According to ML-r²SCAN+U, Ba₇Ca₂Si₅O₂₀ [R-3m] has a hole mass of 5.4 m_e.